Estimates for ideal, clean interfaces

| crystal | method | remark | work of separation (WoS) [J m-2] |
|---|---|---|---|
| fcc Pb(110) on top of chalcopyrite ZnSnSb2(110) | ML-r2SCAN+rVV10 | this method failed a lab check: work of separation | 0.8 |
| orthorhombic Pd3Te2(010) on top of cubic YP(100) | ML-r2SCAN+rVV10 | - | 1.6 |
| I4/mcm Co2B(101) on Ccce AuSn4(001) | ML-r2SCAN+rVV10 | - | 2.6 |
| hexagonal WC(10-10) on top of cubic LaH2(111) | ML-r2SCAN+rVV10 | - | 3.1 |
| hexagonal LaGa2(10-11) on top of hexagonal SrCuAs(0001) | ML-r2SCAN+rVV10 | this method failed a lab check: work of separation | 0.8 |
| InSe(0001) [P6_3/mmc] on top of hexagonal K3Bi(10-10) | ML-r2SCAN+rVV10 | - | 0.3 |
| F-43m CdS(110) on Pm-3m Ca3SnO(110) | ML-r2SCAN+rVV10 | - | 1.3 |
| orthorhombic CoGe2(110) on top of cubic YB6(110) | ML-r2SCAN+rVV10 | - | 2.9 |